Estimated by a model fitted to DFT

Within ML-HSE06, a Be interstitial beside a Hf atom occupying an O site in polar orthorhombic HfO2 (Pca21) (remark: shallow levels aren't counted) is found to have a thermodynamic +8/+6 level above the valence band of 2.08 eV.